Compound & Space group & Method & Heat of formation [eV per atom] \\
\hline
ordered Sr$_{10.5}$Ca$_{0.5}$Al$_{7}$CoPd$_{21}$ & P$\bar{4}$2m, #111 & ML-r²SCAN & -0.7 \\
Pt$_{4}$Ru$_{8}$Ir$_{7}$Nb$_{7}$Mg$_{7}$ & F$\bar{4}$3m, #216 & ML-r²SCAN & -0.6 \\